# Values estimated by a neural network for real and hypothetical materials

Crystal  Space group  System  Theory  Work function [eV]
Mo<sub>3</sub>Te<sub>5</sub>  Cm  (110) surface plane  ML-r²SCAN+rVV10  4.82